Surrogate-model predictions

the cubic GaP (110)/orthorhombic La2TiO5 (001) interface was studied in ML-predicted r2SCAN+rVV10, where its work of separation (WoS) equals 1.48 J/m^2.
P6/mmm LaZn5(10-10) on P63/mmc CuS(0001) was studied in ML-predicted r2SCAN+rVV10, where its work of separation (WoS) equals 2.34 J/m^2.
Within ML-predicted r2SCAN+rVV10, the C15 YRh2 (100)/B2 HoMg (100) interface is found to have a work of separation (WoS) of 3.6 J/m^2.
the rock-salt NdTe (100)/orthorhombic ScGe (111) interface was studied in ML-predicted r2SCAN+rVV10, where its work of separation (WoS) equals 1.12 J/m^2.
the Pu2C3-type Y2C3 (110)/cubic InP (110) interface was studied in ML-predicted r2SCAN+rVV10 (remark: this method failed a lab check: work of separation), where its work of separation (WoS) equals 1.8 J/m^2.
a Ba (110)/Li2CO3 (001) (zabuyelite structure) stack was studied in ML-predicted r2SCAN+rVV10 (remark: this method failed a lab check: a work of adhesion's change between two substrates), where its interfacial cleavage energy equals 0.57 J/m^2.
Within ML-predicted r2SCAN+rVV10, the orthorhombic HfSi (210)/tetragonal WO3 (001) interface (remark: this method failed a lab check: work of separation) is found to have a work of separation (WoS) of 1.8 J/m^2.
Within ML-predicted r2SCAN+rVV10, a Li (110)/Pd2Si (10−11) (Fe2P structure) stack (remark: this method has passed no lab check, and failed one on pairs that react) is found to have an interfacial cleavage energy of 2.3 J/m^2.
the TaN (10-10) [P-62m]/L12 VIr3 (110) interface was studied in ML-predicted r2SCAN+rVV10, where its work of separation (WoS) equals 4.96 J/m^2.
Within ML-predicted r2SCAN+rVV10, a Na (110)/Sr-terminated SrMoO3 (001) (cubic perovskite structure) stack (remark: this method has passed no lab check, and failed one on pairs that react) is found to have an interfacial cleavage energy of 0.55 J/m^2.
Within ML-predicted r2SCAN+rVV10, the orthorhombic W2C (101)/tetragonal NbP (101) interface is found to have a work of separation (WoS) of 4.27 J/m^2.
Within ML-predicted r2SCAN+rVV10, a Ru (0001)/YOF (0001) (rhombohedral oxyfluoride structure) stack (remark: this method failed a lab check: a work of adhesion's change between two substrates) is found to have an interfacial cleavage energy of 0.65 J/m^2.
the body-centered tetragonal In (101)/hexagonal Mo2GaC (10-12) interface was studied in ML-predicted r2SCAN+rVV10, where its work of separation (WoS) equals 2.06 J/m^2.
the cubic V3Ge (110)/perovskite LaLuO3 (100) interface was studied in ML-predicted r2SCAN+rVV10 (remark: this method failed a lab check: work of separation), where its work of separation (WoS) equals 2.23 J/m^2.
the cubic MnS (100)/tetragonal Zr3GeO8 (001) interface was studied in ML-predicted r2SCAN+rVV10, where its work of separation (WoS) equals 1.35 J/m^2.
Cmcm V2B3(010) on P21/m MoTe2(001) was studied in ML-predicted r2SCAN+rVV10, where its work of separation (WoS) equals 2.03 J/m^2.